Approximate values from a learned model for possibly hypothetical materials.

1. Mg<sub>6</sub>Ni<sub>2</sub>In (Immm): ML-r²SCAN plasma energy 3.97 eV
2. nickel/gallium antimonide (110) metal-semiconductor junction: ML-r2SCAN with HSE06 band edges (remark: this method failed a lab check) n-type SBH 0.33 eV
3. Fm-3m rubidium hexachloroplumbate (100)/Fm-3m gold (111) interface, fit 4: ML-r2SCAN+rVV10 (remark: this method failed a lab check) interfacial work of separation 0.45 J m⁻²
4. SrMgBi4O8 (P2/c), temperature: 300: ML-r²SCAN Tr(κ<sub>L</sub>)/3 of the isotopically pure material at 300 K (BTE, r2SCAN functional) 1.42 W m⁻¹ K⁻¹
5. AlHf3N5 (P1): ML-r²SCAN hole effective mass 1.00 m_0
6. MgB2 on c-BN(110): ML-r2SCAN with HSE06 band edges (remark: this method failed a lab check) n-type SBH 2.59 eV
7. hafnium oxide covered by NbSn: ML-r²SCAN (remark: a learned potential made the glass; this method failed a lab check) Φ<sub>m</sub>,eff 4.32 eV
8. HfNi2Si2 on CdS(0001): ML-r²SCAN specific interface energy γ<sub>i</sub> 0.28 J m⁻²
9. Na3BiPu2S6 (C2/m): ML-r2SCAN+rVV10 Tr(κ<sub>L</sub>)/3 of the isotopically pure material at 300 K (BTE, r2SCAN functional) 2.00 W m⁻¹ K⁻¹
10. alumina covered by largely disordered La<sub>3</sub>Rh, interfacial oxygen 4.5 nm⁻²: ML-r²SCAN (remark: a learned potential made the glass) work per unit area to separate the interface without relaxation 3.34 J m⁻²
11. SiLaZrON glass (26.6 at.% Si, 8 at.% La, 3.4 at.% Zr, 42.2 at.% O and 19.8 at.% N): ML-r²SCAN (remark: a learned potential made the glass) static relative permittivity 11.4
12. PbIr<sub>4</sub>S<sub>8</sub> (C2): ML-r²SCAN estimated energy gap 0.43 eV
13. amorphous Ta69Sb31 oxide: an ML model of a learned potential density ρ 5.75 g/cm3
14. Te-Ga-S-Al glass (15 at.% Ga, 14 at.% S and 7 at.% Al, balance Te): ML-r2SCAN+rVV10 (remark: a learned potential made the glass) density ρ 5.08 g/cm3
15. CdSe<sub>1−x</sub>Te<sub>x</sub> (x = 0.875)–Cd<sub>x</sub>Mg<sub>1−x</sub>Te (x = 0.125) heterointerface, (001) orientation, at the in-plane lattice constant of CdTe: ML-HSE06 + spin-orbit coupling (remark: this method failed a lab check) CBO (Cd<sub>0.125</sub>Mg<sub>0.875</sub>Te − CdSe<sub>0.125</sub>Te<sub>0.875</sub>) 1.00 eV
16. AlSiP (R3m): ML-r²SCAN hole effective mass 0.53 m_0
17. Cd<sub>8</sub>Hg<sub>3</sub>SnS<sub>12</sub>(110) (P1): ML-r²SCAN E<sub>surf</sub> 0.30 J m⁻²
18. SrZnF<sub>4</sub> (R3m): ML-r²SCAN hole effective mass 4.2 m_0
19. Ca<sub>2</sub>WS<sub>5</sub> (Pna2<sub>1</sub>): ML-r²SCAN r2SCAN electronic dielectric constant 7.58
20. Ti<sub>3</sub>Ga<sub>2</sub>Si<sub>4</sub>(001) (I4/mmm): ML-r2SCAN+rVV10 E<sub>surf</sub> 1.46 J m⁻²
21. monolayer lead iodide supported on platinum (100): ML-r2SCAN+rVV10 with HSE06 band edges (remark: this method failed a lab check) n-type SBH 0.93 eV
22. NiMg<sub>24</sub>Zn<sub>7</sub>S<sub>32</sub> (P-42m): ML-r2SCAN+rVV10 G 22.9 GPa
23. Nd<sub>2</sub>SiCd (P4/mmm): ML-r²SCAN incompressibility 61 GPa
24. C<sub>17</sub>H<sub>14</sub>ClNO<sub>2</sub> (P-1), F on the O site (F<sub>O</sub>), in the growth that favours it most: ML-r2SCAN with HSE06 band edges (remark: further charges may be stable) ΔH<sub>f</sub> (E<sub>F</sub> = E<sub>VBM</sub> + E<sub>g</sub>/2) 1.52 eV
25. NdAgCl<sub>4</sub> (P-1): ML-r2SCAN+rVV10 (remark: 4f levels left out) estimated energy gap 3.47 eV
26. GaAs<sub>1−x</sub>P<sub>x</sub> (x = 0.125)–GaP<sub>1−x</sub>Sb<sub>x</sub> (x = 0.4375) heterointerface, (110) orientation, at the in-plane lattice constant of Hg<sub>0.3125</sub>Mg<sub>0.6875</sub>S: ML-HSE06 + spin-orbit coupling (remark: this method failed a lab check) CBO (GaP<sub>0.5625</sub>Sb<sub>0.4375</sub> − GaAs<sub>0.875</sub>P<sub>0.125</sub>) 0.46 eV
27. PdBi<sub>2</sub>/gallium arsenide (110) metal-semiconductor junction: ML-r2SCAN with HSE06 band edges (remark: this method failed a lab check) n-type SBH 0.72 eV
28. La<sub>4</sub>O<sub>4</sub>TeSe (P-3m1), O vacancy defect (Vac<sub>O</sub>): ML-r2SCAN with HSE06 band edges (remark: further charges may be stable) donor level (1+/0) above E<sub>v</sub> 1.66 eV
29. YZn<sub>6</sub>Ga<sub>3</sub>Ni<sub>4</sub>Ag (Fm-3m): ML-r²SCAN plasma energy 4.67 eV
30. NiPt<sub>7</sub> (Fm-3m), neutral Ni vacancy defect (Vac<sub>Ni</sub>), Ni-rich: ML-r²SCAN defect formation energy 0.59 eV
31. Ga<sub>4</sub>SnSb<sub>2</sub>Te (I-42m): ML-HSE06 with spin-orbit coupling where it matters, over all directions average electron effective mass 0.059 m_0
32. Hf<sub>6</sub>Zn<sub>12</sub>As<sub>6</sub>O<sub>17</sub> (I4/mmm): ML-r²SCAN G 53 GPa